Estimates for ideal, clean interfaces

tetragonal TlInSe2 (211) with a cubic TiC (100) overlayer
functional: surrogate r2SCAN+rVV10
remark: this method failed a lab check: work of separation
work of separation per unit area: 0.6 J/m²

orthorhombic Ba3GeO (010) with an orthorhombic HfGe2 (010) overlayer
functional: surrogate r2SCAN+rVV10
remark: this method failed a lab check: work of separation
work of separation per unit area: 1.18 J/m²

monoclinic TaSe3 (001) with a hexagonal RhTe (10-10) overlayer
functional: surrogate r2SCAN+rVV10
work of separation per unit area: 0.37 J/m²

cubic AlP (110) with a tetragonal CuInS2 (103) overlayer
functional: surrogate r2SCAN+rVV10
work of separation per unit area: 1.15 J/m²

cubic NaBr (110) with a cubic Ge (110) overlayer
functional: surrogate r2SCAN+rVV10
work of separation per unit area: 0.51 J/m²

cubic IrAs3 (110) with a cubic Au (110) overlayer
functional: surrogate r2SCAN+rVV10
remark: this method failed a lab check: work of separation
work of separation per unit area: 2.04 J/m²

Sc (0001) coating on ScN (001) (rock salt type)
functional: surrogate r2SCAN+rVV10
remark: this method failed its lab check
interface separation energy: 1.96 J/m²

Pm-3m NdZn(100) on P3112 V6C5(0001)
functional: surrogate r2SCAN+rVV10
work of separation per unit area: 3.81 J/m²

P63/mmc Nd(0001) on Pm-3m LaPd3(111)
functional: surrogate r2SCAN+rVV10
work of separation per unit area: 2.45 J/m²

cubic PdGa (100) with a hexagonal Ti2AlN (0001) overlayer
functional: surrogate r2SCAN+rVV10
work of separation per unit area: 3.74 J/m²

AgMg (110) coating on TiAl-terminated Ti3AlC (111) (antiperovskite type)
functional: surrogate r2SCAN+rVV10
remark: this method has passed no lab check, and failed one on pairs that react
interface separation energy: 2.67 J/m²

RuAl (110) coating on Li3PO4 (010) (lithiophosphate type)
functional: surrogate r2SCAN+rVV10
remark: this method failed a lab check: a work of adhesion's change between two substrates
interface separation energy: 0.79 J/m²